{"formula": "tetragonal C12H16AgBF4N4O2", "sg": "P-4, #81", "xc": "ML-r²SCAN+rVV10 and r²SCAN", "size of hydrostatic d [pC/N]": 0.02}
{"formula": "monoclinic Ba1 Bi2 S4", "sg": "Cc, #9", "xc": "ML-r2SCAN meta-GGA", "size of hydrostatic d [pC/N]": 19.62}
{"formula": "Li5TaMo5Se8", "sg": "P1", "xc": "ML-r²SCAN+rVV10 and r²SCAN", "size of hydrostatic d [pC/N]": 1.30}
{"formula": "monoclinic Mg11 O16 Ti4", "sg": "C2, #5", "xc": "ML-r²SCAN+U and HSE06", "size of hydrostatic d [pC/N]": 0.49}